These calculated values have been blurred a little, so none is exact

compound, space group, case, functional, remark, result
α-quartz SiO2, -, S on the O sublattice and Mg substituting for Si on neighbouring sites, approximate HSE06, -, "complex binding energy, Mg_Si(-1) + S_O(0) → Mg_Si–S_O(-1) 1.86 eV"
4H-SiC, -, first-neighbour pair formed by the Be_Si substitutional defect and the Be_Si substitutional defect, approximate HSE06, Be_Si–Be_Si can rearrange into a lower defect, equilibrium binding energy at mid-gap -0.72 eV
diamond cubic Si, Fd-3m, Sn on Si's site next to interstitial H, approximate HSE06, -, defect-pair binding energy for Sn_Si(0) + H_i(+1) → Sn_Si–H_i(+1) -0.2 eV
HfSiO4, I41/amd, complex of a vacancy left by a missing Si atom and a vacancy on the O sublattice at nearest-neighbour separation, approximate HSE06, v_O–v_Si can rearrange into a lower defect; v_Si(0) can rearrange into a lower defect; v_Si can rearrange into a lower defect, "binding energy, neutral complex from neutral partners 6.16 eV"
wurtzite GaN, P63mc, Al on Ga's site next to O on N's site, approximate HSE06, -, binding energy (positive if they attract) (Fermi level at the valence band's top) 0.28 eV
HfZrO4, Pc, "complex of a Ga_Hf substitution and N at an O site, an ordered alloy", approximate HSE06, -, pair binding energy (Ga_Hf(-1) + N_O(+2) → Ga_Hf–N_O(+1)) 1.39 eV
zinc-blende ZnS, F-43m, complex of one Na atom in place of a host Zn atom and the Na-on-Zn substitution at nearest-neighbour separation, approximate HSE06, -, fixed-charge binding energy for Na_Zn(-1) + Na_Zn(-1) → Na_Zn–Na_Zn(-2) -0.53 eV
C, Fd-3m, B on C's site next to B on C's site, approximate HSE06, -, binding energy in the neutral charge state 1.52 eV
2H-WS2, P63/mmc, N_S-Ta_W pair, approximate HSE06, -, binding energy (positive if they attract) (between neutral defects) 0.59 eV
bixbyite Y2O3, -, calcium in place of one yttrium atom beside calcium in place of one yttrium atom, approximate HSE06, the host may rearrange around Ca_Y–Ca_Y(+1); the host may rearrange around Ca_Y(+1), binding energy (Fermi level at the host's own trapped hole's level) 0.55 eV
hexagonal La2O3, -, Si on the La sublattice with the V_La defect as its nearest neighbour, approximate HSE06, the host may rearrange around Si_La–v_La(0); Si_La–v_La can rearrange into a lower defect; the host may rearrange around v_La(0), "binding energy, neutral complex from neutral partners 3.88 eV"
2H-MoS2, -, empty S lattice site immediately neighbouring a single N atom replacing S, approximate HSE06, -, Fermi-level-dependent binding energy at the conduction band's bottom -0.39 eV
monoclinic HfO2, P21/c, W_Hf-H_i complex, approximate HSE06, -, binding energy (positive if they attract) (W_Hf(0) + H_i(-1) → W_Hf–H_i(-1)) 0.15 eV
w-AlN, -, Ga on Al's site next to O on N's site, approximate HSE06, -, binding energy when E_F lies at the conduction band's bottom 1.66 eV
wurtzite ZnO, -, nearest-neighbor pair of a N atom occupying an O site and Cu substituting for Zn, approximate HSE06, -, complex binding energy with E_F at the conduction band's bottom 0.23 eV
alpha-Al2O3, -, Ge on Al's site next to a vacancy of O, approximate HSE06, Ge_Al–v_O can rearrange into a lower defect, pair binding energy at total charge -1 1.55 eV
rutile GeO2, -, Al on Ge's site next to N on O's site, approximate HSE06, Al_Ge–N_O(+4) may not be converged; the host may rearrange around N_O(+4), binding energy (positive if they attract) (Al_Ge(0) + N_O(+4) → Al_Ge–N_O(+4)) 3.31 eV
zinc-blende InP, -, one C atom in place of a host P atom immediately neighbouring the Si_In substitutional defect, approximate HSE06, -, binding energy of the neutral pair 1.54 eV
β-Ga2O3, -, Fe_Ga-S_O complex, approximate HSE06, -, binding energy (attraction positive) for Fe_Ga(0) + S_O(0) → Fe_Ga–S_O(0) -0.55 eV
fluorite CaF2, -, Y_Ca-Y_Ca complex, approximate HSE06, the host may rearrange around Y_Ca–Y_Ca(0); the host may rearrange around Y_Ca(-1), fixed-charge binding energy (q = 0) 1.02 eV
zinc-blende ZnTe, -, nearest-neighbor pair of P replacing a Te atom and a Cl atom occupying a Te site, approximate HSE06, -, reaction energy gain for Cl_Te(+1) + P_Te(-1) → Cl_Te–P_Te(0) 0.05 eV
m-ZrO2, -, Ge on Zr's site next to Mg on Zr's site, approximate HSE06, -, binding energy for E_F pinned at mid-gap -0.26 eV
ZB GaAs, -, single Si atom replacing As and substitutional Si on the As site side by side, approximate HSE06, -, charge-conserving binding energy for Si_As(-1) + Si_As(-1) → Si_As–Si_As(-2) -0.23 eV
rhombohedral LaAlO3, R-3c, interstitial H beside N substituting for O, approximate HSE06, -, complex binding energy for total charge -2 -0.2 eV
"crystalline InGaZnO4, with Ga and Zn ordered in rows", -, Ga on Zn's site next to W on In's site, approximate HSE06, Ga_Zn–W_In(+4) may not be converged; W_In(+3) may not be converged, binding energy for E_F pinned at mid-gap -0.48 eV
diamond-cubic Ge, Fd-3m, interstitial H atom and one H atom in an interstitial position side by side, approximate HSE06, -, binding energy of the pair in charge state 0 2.34 eV
bixbyite In2O3, Ia-3, complex of an aluminum atom occupying an indium site and substitutional tungsten on the indium sublattice, approximate HSE06, -, Fermi-level-dependent binding energy at the conduction band's bottom 0.17 eV
anatase (TiO2), -, Y on the Ti sublattice immediately neighbouring Y on the Ti sublattice, approximate HSE06, -, charge-conserving binding energy for Y_Ti(0) + Y_Ti(0) → Y_Ti–Y_Ti(0) 0.18 eV
"In0.5Ga0.5As, with In and Ga in alternate (001) planes (the real alloy is mostly random)", -, Si_Ga-Zn_Ga complex, approximate HSE06, -, binding energy (attraction positive) for Si_Ga(+1) + Zn_Ga(-1) → Si_Ga–Zn_Ga(0) 0.62 eV
orthorhombic Si2N2O, -, O substituting for N paired with interstitial H, approximate HSE06, the host may rearrange around O_N–H_i(-2), energy gain upon O_N(-1) + H_i(-1) → O_N–H_i(-2) 0.53 eV
bixbyite Sc2O3, -, one Si atom in place of a host Sc atom paired with N substituting for O at nearest-neighbour distance, approximate HSE06, -, binding energy of the pair in charge state +5 0.58 eV
β-Si3N4, -, nearest-neighbour configuration of the H_i defect and an extra H atom between lattice sites, approximate HSE06, -, fixed-charge binding energy for H_i(+1) + H_i(+1) → H_i–H_i(+2) -0.83 eV